| Crystal | Symmetry | Case | Functional | Remark | Result |
|---|---|---|---|---|---|
| UAg2Y2S6 | C2/m | migration of the Ag vacancy, ion charge: 1, path: the easiest | ML-r2SCAN on a learned potential's paths | - | diffusion energy barrier 0.49 eV |
| AlGaN2(0001) contacted by Hf3Si2 | - | - | ML-r2SCAN | - | energy per unit interface area 0.11 J/m² |
| InGaAs2(001) [P-4m2] [zincblende (100)]/AlAs(110) [F-43m] stack | - | - | ML-r2SCAN+rVV10 | this method failed a lab check | work of separation W_sep 0.82 J/m² |
| NbTiN | P3m1 | (0001) surface plane | ML-r2SCAN | - | adsorption energy E_ads of H at the r2SCAN level -1.40 eV |
| SnPbCuAgS4 | I-4 | Pb-on-Ag antisite defect | ML-HSE06 | further charges may be stable | transition level ε(1+/0) measured from the VBM 1.29 eV |
| 6H-SiC(0001) contacted by Ga | - | - | ML-r2SCAN with HSE06 band edges | this method failed a lab check | Schottky barrier Φn 1.09 eV |
| Sn2CdCaP4 | I-42m | - | ML-r2SCAN+rVV10 | - | estimated bandgap 0.76 eV |
| ZrC(100) contact to 1L-WSi2N4 | - | - | ML-r2SCAN+rVV10 with HSE06 band edges | this method failed a lab check | Schottky barrier Φn 0.73 eV |
| amorphous Hf1O1.71N0.19 on monolayer MoS2 | - | - | ML-r2SCAN with hybrid band edges | a learned potential made the glass; this method failed a lab check | electron tunneling barrier 2.22 eV |
| AlP(001) contacted by TiIr | - | - | ML-r2SCAN | - | energy per unit interface area 0.76 J/m² |
| TlAlO2 | P-6 | - | ML-r2SCAN+U | - | B0 58 GPa |
| Ce6C2O | Pnnm | (120) surface | ML-r2SCAN | - | surface energy per unit area 0.90 J/m² |
| MnRh2Zn2Sb2 | R-3m | (0001) surface | ML-RPBE | - | ΔE_COOH* (RPBE) -0.24 eV |
| SnInBeNaKP | C2/m | - | ML-r2SCAN+rVV10 | - | estimated bandgap 0.19 eV |
| AgMg(110) on N-ended TaN(11−21) (ε-TaN structure) | - | - | ML-r2SCAN+rVV10 | this method failed a lab check | work of separation W_sep 1.95 J/m² |
| Sc12Ni6Al | Im-3 | Al migration by the interstitial mechanism, path: the easiest | ML-r2SCAN on a learned potential's paths | - | diffusion energy barrier 0.99 eV |